These notes report only estimates from a machine-learned model of what the named methods would give, not calculations or measurements. Some random noise has been added.

The table lists the ML-predicted HSE06 neutral-state binding energy for the first-neighbour pair formed by As substituting for O and an extra B atom between lattice sites in crystalline InGaZnO4, with Ga and Zn ordered in rows as 2.04 eV.
With exchange and correlation described by ML-predicted HSE06, the binding energy (separated minus paired, all defects neutral) for the 1NN complex of H occupying one C site with Sb at a site normally held by C in 4H-SiC is 3.47 eV.
For the pair dissociation energy (energy needed to split the neutral pair into isolated neutral defects) of monolayer MoSe2 containing the Se vacancy and Pd occupying one Mo site as nearest neighbours, ML-predicted HSE06 yields about 2.58 eV.
Checked the ML-predicted HSE06 neutral-state binding energy for the H interstitial with Ni occupying one Hf site as its nearest neighbour in monoclinic HfO2 and got about 5.9 eV.
